Within ML-r2SCAN with hybrid band edges, the interface between amorphous As2O5 and 4H-SiC (remark: a learned potential made the glass; this method failed a lab check) is found to have a conduction-edge offset (barrier for electrons) of 0.7 eV.
Within an ML model of the study of adsorption in HSE06 (starting from r2SCAN+rVV10's structures), BiAgSe2(-113) (space group C2/c, No. 15) is found to have an E_ads(O) from HSE06 of 2.1 eV.
Within ML-HSE06, Sc5B2Se2N3 (space group R32) is found to have an estimated band gap of 0.0 eV.
ScB12 on top of Ge (100) was studied in ML-r2SCAN, where its energy per unit interface area equals 1.5 J m-2.
Within ML-r2SCAN+rVV10, PdNiS2Br2 (space group P-3m1, No. 164) is found to have a formation energy per atom of -0.5 eV/atom.
Ga3AuPt2Hf3Li2 (space group I-4m2, No. 119) was studied in ML-HSEsol, where its static dielectric constant ε0 equals 22.
Al4MoC3 (space group P6_3/mmc, No. 194) was studied in ML-r2SCAN, where its formation energy per atom equals -0.1 eV/atom.
A Li antisite on the Zn site (Li_Zn) in ScBeZnMgLiSe5 (space group Pm, No. 6) was studied in ML-HSE06 (remark: further charges may be stable), where its E(-/0) - E_VBM equals 0.1 eV.
Within ML-r2SCAN, Li3HS2O8(100) (space group C2/c, No. 15) (from the bulk band edges) is found to have an IP of 7.6 eV.
Within ML-r2SCAN+rVV10 with HSE06 band edges, TlI (010) [Cmcm] on CaF2 (110) [Fm-3m] is found to have a valence band offset (TlI relative to CaF2) of 4.1 eV.
ordered BeTe0.5S0.5 (space group P-4m2, No. 115) was studied in ML-r2SCAN, where its ε∞ equals 6.0.
A neutral Ca vacancy in ScZr6Ca8 (space group Fm-3m) (Ca-rich) was studied in ML-r2SCAN, where its ΔEf equals 1.1 eV.
Within ML-r2SCAN, Mo2Ta6Hf (space group C2/m, No. 12) is found to have a B0 of 199 GPa.
Within ML-r2SCAN+rVV10 with HSE06 band edges, Mn replacing Cd (Mn_Cd) in ordered Mg0.4Cd0.6Te0.2S0.8 (space group I-4m2, No. 119) (in the growth regime where the defect forms most readily) (remark: further charges may be stable) is found to have a defect formation energy at mid-gap of -0.2 eV.
colquiriite-type CoCaLiF6 was studied in ML-DD-r2SCANH with spin-orbit coupling, where its estimated band gap equals 7.6 eV.
Within ML-r2SCAN, TeP7Pt4 (space group P2_12_12_1, No. 19) (T = 300 K) is found to have an isotopically pure κph of 21 W/m-K.
Ni (001) on an AlF3 (10−10) substrate was studied in ML-r2SCAN+rVV10 with HSE06 band edges, where its n-SBH equals 2.7 eV.
InNi9Ti2 (space group C222, No. 21) was studied in ML-r2SCAN, where its elastic shear modulus equals 92 GPa.
ZnFe3 (space group Pm-3n, No. 223) was studied in ML-r2SCAN, where its ωp equals 5.3 eV.
Within ML-r2SCAN, Cs5SiO5H (space group Pm, No. 6) is found to have a hole effective mass mp* of 10 m_e.
Within ML-r2SCAN+rVV10, Bi (0001) on a SrVO3 (110) substrate (remark: this method failed a lab check) is found to have an ideal work of separation (W_sep) of 0.4 J m-2.
Within ML-r2SCAN, Hg2Ca4BaN4 (space group P4/ncc, No. 130) is found to have an elastic shear modulus of 30 GPa.
Within ML-r2SCAN+rVV10, SnSiS3(001) (space group Pnma, No. 62) is found to have an IP of 5.7 eV.
O-doped Ti at 800 K was studied in ML-r2SCAN, where its intergranular segregation free energy equals -0.1 eV.